Calculated results with some random noise added

ferroelectric orthorhombic hafnium dioxide, defect pair of an yttrium dopant on a hafnium site and an oxygen-site vacancy
functional: approximate DFT-HSE06
charge-state transition level (0/+1) referenced to the VBM: 4.1 eV

bixbyite indium sesquioxide (Ia-3, No. 206), defect pair of a gallium dopant on an indium site and a nitrogen dopant on an oxygen site
functional: approximate DFT-HSE06
charge-state transition level (0/+1) referenced to the VBM: 2.27 eV

2H-molybdenum(IV) sulfide, defect pair of a fluorine dopant on a sulfur site and a molybdenum-site vacancy
functional: approximate DFT-HSE06
association energy (F_S (q = 0) + V_Mo (q = -2) ⇌ (F_S–V_Mo) (q = -2), energy cost of separating the pair): 2.44 eV

CdTe (cadmium telluride), silver dopant on a cadmium site
functional: approximate DFT-HSE06
charge-state transition level (-1/0) referenced to the VBM: 0.38 eV

monoclinic ZrO2 (P21/c), Cl on O's site next to interstitial F
functional: approximate DFT-HSE06
charge-state transition level (-1/0) referenced to the VBM: 5.02 eV

GaP (gallium(III) phosphide), defect pair of a magnesium dopant on a gallium site and the hydrogen interstitial
functional: approximate DFT-HSE06
association energy (Mg_Ga (q = -1) + H_i (q = +1) ⇌ (Mg_Ga–H_i) (q = 0), energy cost of separating the pair): 1.04 eV

zinc-blende GaAs (F-43m), As on Ga's site next to C on As's site
functional: approximate DFT-HSE06
association energy (Fermi energy at mid-gap, energy cost of separating the pair): 0.38 eV

Ge (germanium), defect pair of carbon on a lattice site and carbon on a lattice site
functional: approximate DFT-HSE06
association energy (C_Ge (q = 0) + C_Ge (q = 0) + e⁻ ⇌ (C_Ge–C_Ge) (q = -1), energy cost of separating the pair): -0.67 eV

θ-Al2O3 (C2/m), F on O's site next to N on O's site
functional: approximate DFT-HSE06
association energy (F_O (q = +1) + N_O (q = +1) ⇌ (F_O–N_O) (q = +2), energy cost of separating the pair): -0.32 eV

4H-silicon carbide, defect pair of a chlorine dopant on a carbon site and a phosphorus dopant on a carbon site
functional: approximate DFT-HSE06
remark: Cl_C–P_C(+4) may not be converged
charge-state transition level (+3/+4) referenced to the VBM: 1.85 eV

c-boron arsenide, defect pair of a silicon dopant on an arsenic site and a boron-site vacancy
functional: approximate DFT-HSE06
association energy (Si_As (q = -1) + V_B (q = -1) ⇌ (Si_As–V_B) (q = -2), energy cost of separating the pair): 0.17 eV

ordered Hf0.5Zr0.5O2 (Pc, No. 7), defect pair of a carbon dopant on an oxygen site and a strontium dopant on a hafnium site, atomically ordered alloy
functional: approximate DFT-HSE06
charge-state transition level (-4/-3) under the CBM: 1.52 eV

GaSb (F-43m), vanadium migration by the interstitial mechanism, zinc-blende, charge +2, unpaired electrons: 3
functional: approximate DFT-r2SCAN
migration barrier for 3D percolation: 0.97 eV

tetragonal SrTiO3 (I4/mcm), Al on Ti's site next to Nb on Ti's site
functional: approximate DFT-HSE06
remark: sensitive to the host's soft mode; the perfect host can distort, which the reference lacks
association energy (neutral pair from neutral constituents, energy cost of separating the pair): 2.68 eV

h-boron nitride (P6_3/mmc, No. 194), defect pair of a magnesium dopant on a boron site and a magnesium dopant on a boron site
functional: approximate DFT-HSE06
remark: Mg_B–Mg_B can rearrange into a lower defect
charge-state transition level (-2/0) referenced to the VBM: 3.49 eV

Si (Fd-3m), Co migration by the interstitial mechanism, diamond-cubic, charge +1, unpaired electrons: 2
functional: approximate DFT-r2SCAN
migration barrier for 3D percolation: 0.57 eV